Estimates for ideal, clean interfaces

- orthorhombic W2C (101)/trigonal Ta2C (01-11) junction: ML-r²SCAN+rVV10 work of separation 4.5 J/m2
- orthorhombic CdP2 (100)/rhombohedral Ba2BiSbO6 (11-20) junction: ML-r²SCAN+rVV10 work of separation 0.77 J/m2
- cubic Ca (100)/cubic Cu (100) junction: ML-r²SCAN+rVV10 work of separation 1.96 J/m2
- hexagonal Hf2S (0001)/hexagonal Hf5Si3 (0001) junction: ML-r²SCAN+rVV10 work of separation 3.64 J/m2
- hexagonal Ta5N6 (0001)/orthorhombic InS (010) junction: ML-r²SCAN+rVV10 (remark: this method failed a lab check: work of separation) work of separation 2.44 J/m2
- cubic Cr (100)/rhombohedral GeSb2Te4 (0001) junction: ML-r²SCAN+rVV10 (remark: this method failed a lab check: work of separation) work of separation 1.73 J/m2
- tetragonal Nb21S8 (110)/hexagonal Er (10-10) junction: ML-r²SCAN+rVV10 work of separation 3.13 J/m2
- rhombohedral Ga2O3 (01-12)/orthorhombic HfGeTe4 (010) junction: ML-r²SCAN+rVV10 work of separation 0.29 J/m2
- hexagonal Zn (0001)/tetragonal CuBS2 (110) junction: ML-r²SCAN+rVV10 (remark: this method failed a lab check: work of separation) work of separation 0.43 J/m2
- P63/mmc Be(0001) on Fd-3m MgCu2(111): ML-r²SCAN+rVV10 work of separation 3.28 J/m2
- hexagonal Sm (0001)/cubic Sr3SnO (100) junction: ML-r²SCAN+rVV10 work of separation 1.51 J/m2
- tetragonal Gd2BiO2 (001)/cubic YbIn (100) junction: ML-r²SCAN+rVV10 work of separation 2.63 J/m2
- rhombohedral NiS (11-20)/cubic ZnS (100) junction: ML-r²SCAN+rVV10 (remark: this method failed a lab check: work of separation) work of separation 0.58 J/m2
- Fm-3m GeTe(110) on I4/mmm PbF4(001): ML-r²SCAN+rVV10 work of separation 1.4 J/m2
- orthorhombic MoGe2 (101)/cubic LiCl (100) junction: ML-r²SCAN+rVV10 (remark: this method failed a lab check: work of separation) work of separation 0.61 J/m2
- Fm-3m PbS(111) on P42/mnm SnO2(100): ML-r²SCAN+rVV10 work of separation 0.42 J/m2
- cubic Nb3Te (110)/monoclinic Pd7Se2 (001) junction: ML-r²SCAN+rVV10 work of separation 4.78 J/m2
- hexagonal Ta2AlC (0001)/cubic SrSe (100) junction: ML-r²SCAN+rVV10 (remark: this method failed a lab check: work of separation) work of separation 1.24 J/m2
- cubic YB12 (100)/cubic ThN (100) junction: ML-r²SCAN+rVV10 work of separation 3.27 J/m2
- Cmcm HfSi2(021) on Pnnm Zr2Se(100): ML-r²SCAN+rVV10 work of separation 2.02 J/m2
- orthorhombic LaRh (111)/hexagonal Ti3Al (10-10) junction: ML-r²SCAN+rVV10 work of separation 3.03 J/m2
- cubic HfIr3 (110)/cubic Ag (110) junction: ML-r²SCAN+rVV10 work of separation 3.74 J/m2
- tetragonal Zr3Si (110)/cubic HfW2 (110) junction: ML-r²SCAN+rVV10 work of separation 5.08 J/m2
- rock salt-type NbN (110)–Ca (111) interface: ML-r²SCAN+rVV10 (remark: this method has passed no lab check, and failed one on pairs that react) work of separation 2.93 J/m2
- orthorhombic Ag2GeS3 (010)/hexagonal TlInS2 (0001) junction: ML-r²SCAN+rVV10 work of separation 0.37 J/m2
- cubic AlP (110)/hexagonal WSe2 (0001) junction: ML-r²SCAN+rVV10 work of separation 0.24 J/m2
- Im-3m Ta(110) on Pnma Ca2Si(100): ML-r²SCAN+rVV10 (remark: this method failed a lab check: work of separation) work of separation 1.67 J/m2
- P4/mmm MnPt(101) on Pm-3m ScRh3(100): ML-r²SCAN+rVV10 work of separation 4.21 J/m2
- I4/mcm W5Si3(101) on P63/mmc Co(10-11): ML-r²SCAN+rVV10 work of separation 4.69 J/m2
- hexagonal Ta3AlC2 (0001)/6H SiC (0001)B junction: ML-r²SCAN+rVV10 (remark: this method failed a lab check: work of separation) work of separation 5.61 J/m2
- rhombohedral Ge4As2Te7 (0001)/rhombohedral Sb2Te3 (0001) junction: ML-r²SCAN+rVV10 work of separation 0.34 J/m2
- hexagonal Mg (0001)/tetragonal YSi2 (103) junction: ML-r²SCAN+rVV10 work of separation 1.38 J/m2